## Sc₃ICl₇ in Cm
ML-hybrid DFT (HSE06) results
predicted band gap: 0.68 eV

## C₁₄H₂₈Ge₁₂O₁₀ in P1̄
ML-r2SCAN+rVV10 results
formation energy: -0.47 eV/atom

## Mg(101̄0) covered by Cu(111)
ML-r2SCAN+rVV10 results
remark: this method failed a lab check
work of separation: 2.35 J/m²

## C₁₄H₁₆N₂Se₈Zn in P1̄
ML-r2SCAN+rVV10 results
hole mass: 4.7 m_e

## glassy (Si₀.₆₉Hf₀.₃₁)O₂
ML-r2SCAN+rVV10 results
remark: a learned potential made the glass
Young's modulus: 74 GPa

## glassy germanium-antimony-tellurium (44 at.% Ge, 3 at.% Sb and 53 at.% Te)
ML-r2SCAN+D3 results
remark: a learned potential made the glass
formation energy: 0.05 eV/atom

## GaRbO₂ in I4̄2d
ML-DFT (r2SCAN) results
bulk modulus: 71 GPa

## NaAuI₄ homobilayer
ML-r2SCAN+rVV10 results
remark: this method failed a lab check
work of separation: 0.240 J/m²

## ScMg₂PN₄(010) surface in Pmn2₁
an ML model of the study of adsorption in HSE06+D4 (starting from r2SCAN's structures) results
adsorption energy of O by HSE06+D4: 1.12 eV

## Al₃ScN₄ in Pmn2₁
ML-DFT (r2SCAN) results
mean electron effective mass: 1.38 m_e

## Ca₂₄PbSi₇O₃₂F₁₆ in Cm
ML-r2SCAN+U results
bulk modulus: 97 GPa

## ZnMgP₂Se₆ in P2₁, antisite Mg on the P sublattice
ML-r2SCAN+rVV10 with HSE06 band edges results
remark: further charges may be stable
transition level above valence band (+1/0): 0.75 eV